Surrogate-model predictions

HfZrO4 in Pc, Se on O's site next to Ti on Zr's site, an ordered alloy | estimated HSE06 | pair binding energy for a Fermi level at the host's own trapped hole's level: 0.8 eV
diamond, Te on C's site next to a vacancy of C | surrogate HSE06 | neutral complex dissociation energy: 11.66 eV
quartz (SiO2) in P3221, substitutional Al on the Si sublattice paired with a N_i interstitial | estimated HSE06 (remark: shallow levels aren't counted) | position of the +2/+1 level above the VBM: 0.38 eV
diamond cubic Si, Cl at an interstitial site adjacent to substitutional Pt on the Si site | surrogate HSE06 (remark: shallow levels aren't counted) | transition level above valence band (+1/0): 0.58 eV
wurtzite ZnO, O monovacancy paired with the P_Zn substitutional defect at nearest-neighbour distance | surrogate HSE06 | energy gain upon P_Zn(+3) + v_O(+2) → P_Zn–v_O(+5): -2.07 eV
β-Si3N4, Hf on Si's site next to Sb on Si's site | ML-HSE06 | binding energy (Fermi level at mid-gap): 0.03 eV
zinc-blende GaAs, interstitial Na as a nearest neighbour of the O_As substitutional defect | ML-estimated HSE06 | pair binding energy for a Fermi level at the conduction band's bottom: 0.86 eV
zinc-blende ZnTe, boron replacing a zinc atom next to a phosphorus atom occupying a tellurium site | ML-predicted HSE06 | charge-neutral pair binding energy: 2.76 eV
h-BN, substitutional phosphorus on the nitrogen sublattice next to titanium at a boron site | ML-predicted HSE06 (remark: shallow levels aren't counted) | (0/-1) level measured from the valence band maximum: 3.96 eV
hafnon, HfSiO4, complex of Cl occupying one O site and a single As atom replacing O at nearest-neighbour separation | estimated HSE06 | reaction energy gain for As_O(-1) + Cl_O(+1) → As_O–Cl_O(0): 0.81 eV
CaF2 in Fm-3m, I migration by the interstitial mechanism, fluorite-type, charge +1 | estimated r2SCAN | migration barrier: 1.14 eV
zinc-blende InP in F-43m, Te in place of one P atom next to interstitial Fe | ML-estimated HSE06 | complex binding energy, Te_P(+1) + Fe_i(0) → Te_P–Fe_i(+1): 0.06 eV
cuprite (Cu2O), Al on the Cu sublattice with Cd at a site normally held by Cu as its nearest neighbour | surrogate HSE06 | binding energy (positive if they attract) (Fermi level at the valence band's top): -1.25 eV
4H-SiC, In on Si's site next to In on Si's site | surrogate HSE06 (remark: shallow levels aren't counted) | thermodynamic 0/-1 level above the valence band: 0.45 eV
zinc-blende GaP in F-43m, Na on Ga's site next to Te on P's site | surrogate HSE06 | binding energy with pair and constituents neutral: 2.78 eV
wurtzite AlN, complex of substitutional Cd on the Al sublattice and interstitial N | ML-estimated HSE06 (remark: shallow levels aren't counted) | -2/-4 level relative to the VBM: 5.33 eV
baddeleyite (ZrO2), nearest-neighbor pair of a copper interstitial and zinc substituting for zirconium | ML-estimated HSE06 (remark: shallow levels aren't counted) | thermodynamic charge transition level (-1/-3) from the valence band: 5.02 eV
Y3Al5O12 in Ia-3d, Cl hopping via vacancies, garnet, on O's site, paired with a vacancy of O, charge +1 | ML-r2SCAN | migration enthalpy: 3.36 eV
Si2N2O in Cmc21, S atom at an interstitial site [+2], orthorhombic | ML-predicted r2SCAN | kinetic barrier to long-range diffusion: 0.98 eV
baddeleyite-type HfO2, single Fe interstitial as a nearest neighbour of the P_Hf substitutional defect | estimated HSE06 | binding energy for P_Hf(+1) + Fe_i(+3) → P_Hf–Fe_i(+4): 0.4 eV
wurtzite GaN in P63mc, Ca at a Ga site paired with a Ge_Ga substitution | ML-predicted HSE06 (remark: shallow levels aren't counted) | ε(+1/0) referenced to the valence band edge: 0.18 eV
alpha-Al2O3, one Cu atom in an interstitial position and the Sc_Al substitutional defect on neighbouring sites | ML-estimated HSE06 (remark: shallow levels aren't counted) | ε(+2/+1) referenced to the valence band edge: 2.71 eV
monoclinic Ga2O3, one Ni atom in an interstitial position paired with Fe occupying one Ga site at nearest-neighbour distance | ML-HSE06 | binding energy of the pair in charge state 0: 0.43 eV
InGaZnO4 in P2/m, Be_Ga-F_O pair, an ordered alloy | ML-estimated HSE06 | binding energy with the Fermi level at the valence band's top: 0.16 eV